Neural-network predictions for real and hypothetical materials (not calculations)

Calculations on C7H6FScO4 (C2/c) with ML-r2SCAN+rVV10 shifted to the HSE06 gap yield an Abbe no. of 25.

Calculations on C10H15NiNO9P2 (P-1) with ML-r2SCAN+rVV10 shifted to the HSE06 gap yield an Abbe no. of 34.

With ML-r2SCAN shifted to the HSE06 gap, we obtain for SrCaZr2O6 (Pmc21) an Abbe no. of 38.

Calculations on NaZrNbO5 (P21/c) with ML-r2SCAN shifted to the HSE06 gap yield an Abbe no. of 30.

With ML-r2SCAN shifted to the HSE06 gap + spin-orbit coupling, we obtain for LaGa2BiB4O12 (C2) an Abbe no. of 34.

With ML-r2SCAN+rVV10 shifted to the HSE06 gap, we obtain for NaInTeS (I212121) an Abbe no. of 9.

With ML-r2SCAN+U shifted to the HSE06 gap, we obtain for LiCaCrF6 (P-31c) an Abbe no. of 83.

Calculations on Na3HoCl6 (P21/c) with ML-r2SCAN+rVV10 shifted to the HSE06 gap yield an Abbe no. of 44.

Calculations on TlIn3Cl8 (C2/m) with ML-r2SCAN+rVV10 shifted to the HSE06 gap yield an Abbe no. of 20.

With ML-r2SCAN shifted to the HSE06 gap, we obtain for Li2CaFeIO7 (P-1) an Abbe no. of 21.

Calculations on Bi2TeO6 (Immm) with ML-r2SCAN shifted to the HSE06 gap yield an Abbe no. of 20.

With ML-r2SCAN shifted to the HSE06 gap, we obtain for YAl(BO3)2 (P21) an Abbe no. of 74.

With ML-r2SCAN+rVV10 shifted to the HSE06 gap, we obtain for CuSnH16C14N8Cl10 (Ima2) an Abbe no. of 28.

Calculations on Li2MgW2O8 (P-1) with ML-r2SCAN shifted to the HSE06 gap yield an Abbe no. of 31.

With ML-r2SCAN+rVV10 shifted to the HSE06 gap, we obtain for ScHf(CN3)(CN2) (P21/m) an Abbe no. of 15.

With ML-r2SCAN+U shifted to the HSE06 gap, we obtain for Na4Co3CuCl4F8 (P-3m1) an Abbe no. of 35.

Calculations on Ge9H11NO6S (P-1) with ML-r2SCAN+rVV10 shifted to the HSE06 gap yield an Abbe no. of 17.

With ML-r2SCAN+rVV10 shifted to the HSE06 gap, we obtain for CH2N4 (P1) an Abbe no. of 42.

With ML-r2SCAN+rVV10 shifted to the HSE06 gap, we obtain for C12H18CoO4 (P-1) an Abbe no. of 34.

Calculations on Ba2YSbO6 (C2/c) with ML-r2SCAN with independent particles and HSE06's gap yield an Abbe no. of 46.

With ML-r2SCAN shifted to the HSE06 gap, we obtain for sodium orthotellurate (P1) an Abbe no. of 32.

Calculations on KBa2Al2F11 (I4/mmm) with ML-r2SCAN+U shifted to the HSE06 gap yield an Abbe no. of 111.

Calculations on Cs4RbCu4AgBr10 (Cm) with ML-r2SCAN+rVV10 shifted to the HSE06 gap yield an Abbe no. of 24.

Calculations on dysprosium orthoaluminate (P3) with ML-r2SCAN shifted to the HSE06 gap yield an Abbe no. of 59.

Calculations on Fr2Fe2O(PO4)2 (P-1) with ML-r2SCAN+U shifted to the HSE06 gap yield an Abbe no. of 28.

Calculations on Li7N2H (R-3m) with ML-r2SCAN+rVV10 shifted to the HSE06 gap yield an Abbe no. of 8.

Calculations on NdRhO3 (Pnma) with ML-r2SCAN+U shifted to the HSE06 gap yield an Abbe no. of 8.

With ML-r2SCAN+rVV10 shifted to the HSE06 gap, we obtain for InPSbCl5 (Fddd) an Abbe no. of 11.

With ML-r2SCAN shifted to the HSE06 gap, we obtain for gadolinium oxycarbodiimide (P-3m1) an Abbe no. of 38.

With ML-r2SCAN shifted to the HSE06 gap, we obtain for KCdPO4 (P21/m) an Abbe no. of 60.

With ML-r2SCAN+U+rVV10 shifted to the HSE06 gap, we obtain for C5H11MnPS6 (Cc) an Abbe no. of 23.

Calculations on CdAg3Hg2ClF14 (P1) with ML-r2SCAN shifted to the HSE06 gap yield an Abbe no. of 7.